{"formula": "BaCdTe4Ti", "sg": "Ama2, No. 40", "case": "at 300 K", "xc": "ML-r2SCAN+rVV10", "% of heat-carrying phonon scattering from 4ph processes": 12.6}
{"formula": "Rb2PrCl5", "sg": "Pnma", "xc": "ML-r2SCAN+rVV10", "vibrational free energy F_vib at T = 100 K [meV atom⁻¹]": 16.8}